Machine-learning estimates, not calculations

With estimated r2SCAN+rVV10, we obtain for a film of MnPt(101) on Nb$_{6}$C$_{5}$(11$\bar{1}$) a W$_{sep}$ of 3.04 J/m^2.

With estimated r2SCAN+rVV10, we obtain for P-31m Ta2N(0001) on P42/mnm IrO2(110) a W$_{sep}$ of 5.35 J/m^2.

With estimated r2SCAN+rVV10, we obtain for a film of ZrTe$_{3}$(001) on Fe$_{3}$Al$_{2}$Si$_{4}$(010) a W$_{sep}$ of 1.43 J/m^2.

With estimated r2SCAN+rVV10, we obtain for a film of Au(111) on Ti$_{2}$AlC(0001) a W$_{sep}$ of 4.27 J/m^2.

Calculations on a film of PdGe(111) on InBi(001) with estimated r2SCAN+rVV10 yield a W$_{sep}$ of 1.19 J/m^2.

With estimated r2SCAN+rVV10, we obtain for a film of GaP(110) on K$_{3}$AuO(110) a W$_{sep}$ of 0.5 J/m^2.

Calculations on a film of ZrRh$_{3}$(110) on Ti(0001) with estimated r2SCAN+rVV10 yield a W$_{sep}$ of 5.75 J/m^2.

Calculations on a film of BaNbO$_{3}$(100) on BaCu$_{2}$O$_{2}$(001) with estimated r2SCAN+rVV10 (remark: this method failed a lab check: work of separation) yield a W$_{sep}$ of 2.53 J/m^2.

With estimated r2SCAN+rVV10, we obtain for a film of Zn(0001) on Mo$_{5}$Si$_{3}$(100) a W$_{sep}$ of 3.23 J/m^2.

With estimated r2SCAN+rVV10, we obtain for a film of V$_{8}$N(100) on BaTe$_{2}$(100) (remark: this method failed a lab check: work of separation) a W$_{sep}$ of 2.53 J/m^2.

With estimated r2SCAN+rVV10, we obtain for a film of Nb$_{3}$Sn(110) on Ti$_{3}$InN(111) a W$_{sep}$ of 3.74 J/m^2.

Calculations on a film of NbPd$_{3}$(001) on SrSe(100) with estimated r2SCAN+rVV10 (remark: this method failed a lab check: work of separation) yield a W$_{sep}$ of 1.2 J/m^2.

Calculations on a film of Mo$_{2}$C(010) on CrB$_{4}$(100) with estimated r2SCAN+rVV10 yield a W$_{sep}$ of 5.69 J/m^2.

Calculations on a film of SiC(110) (F$\bar{4}$3m) on ZnCl$_{2}$(010) with estimated r2SCAN+rVV10 yield a W$_{sep}$ of 1.25 J/m^2.

Calculations on a film of CuSe$_{2}$(101) on RuO$_{2}$(110) with estimated r2SCAN+rVV10 yield a W$_{sep}$ of 0.96 J/m^2.

Calculations on a film of V$_{3}$S(110) on YB$_{6}$(110) with estimated r2SCAN+rVV10 yield a W$_{sep}$ of 2.77 J/m^2.

Calculations on P63/mmc Mg(0001) on Fm-3m NiSi2(110) with estimated r2SCAN+rVV10 yield a W$_{sep}$ of 1.65 J/m^2.

With estimated r2SCAN+rVV10, we obtain for the ThO$_{2}$(111) (fluorite type)/AgMg(110) interface (remark: this method failed a lab check: a work of adhesion's change between two substrates) a W$_{sep}$ of 0.84 J/m^2.

With estimated r2SCAN+rVV10, we obtain for Fm-3m Ir(110) on Cc Cu2SiSe3(010) (remark: this method failed a lab check: work of separation) a W$_{sep}$ of 3.11 J/m^2.

Calculations on the YTaO$_{4}$($\bar{1}$11) (M′-fergusonite type)/Na(110) interface with estimated r2SCAN+rVV10 (remark: this method failed a lab check: a work of adhesion's change between two substrates) yield a W$_{sep}$ of 0.57 J/m^2.

Calculations on a film of PdSi(011) on Hf$_{3}$Ge$_{2}$(100) with estimated r2SCAN+rVV10 yield a W$_{sep}$ of 3.09 J/m^2.

With estimated r2SCAN+rVV10, we obtain for a film of AgCuS(010) on PrOBr(001) a W$_{sep}$ of 0.39 J/m^2.

With estimated r2SCAN+rVV10, we obtain for a film of Au(110) on cubic CdS(111)A (remark: this method failed a lab check: work of separation) a W$_{sep}$ of 1.25 J/m^2.

With estimated r2SCAN+rVV10, we obtain for Cmcm LaRh(001) on I41/amd Sn(110) a W$_{sep}$ of 2.35 J/m^2.

Calculations on a film of GdGaO$_{3}$(001) on La$_{2}$Hf$_{2}$O$_{7}$(110) with estimated r2SCAN+rVV10 yield a W$_{sep}$ of 1.25 J/m^2.

With estimated r2SCAN+rVV10, we obtain for a film of CaI$_{2}$(0001) on SrTiO$_{3}$(110) a W$_{sep}$ of 0.27 J/m^2.

With estimated r2SCAN+rVV10, we obtain for Fm-3m HgF2(111) on Immm LiC(101) a W$_{sep}$ of 0.86 J/m^2.

Calculations on a film of Ta(110) on hexagonal CdSe(10$\bar{1}$0) with estimated r2SCAN+rVV10 (remark: this method failed a lab check: work of separation) yield a W$_{sep}$ of 1.93 J/m^2.

Calculations on a film of LaMg(110) on ZnIn$_{2}$Se$_{4}$(100) with estimated r2SCAN+rVV10 (remark: this method failed a lab check: work of separation) yield a W$_{sep}$ of 1.63 J/m^2.

Calculations on a film of Al(111) on Mo(100) with estimated r2SCAN+rVV10 yield a W$_{sep}$ of 4.58 J/m^2.

With estimated r2SCAN+rVV10, we obtain for a film of fcc Co(110) on cubic ZrO$_{2}$(111) (remark: this method failed a lab check: work of separation) a W$_{sep}$ of 1.35 J/m^2.

With estimated r2SCAN+rVV10, we obtain for Cc Cu2SiS3(010) on R-3m NaInSe2(10-11) a W$_{sep}$ of 0.34 J/m^2.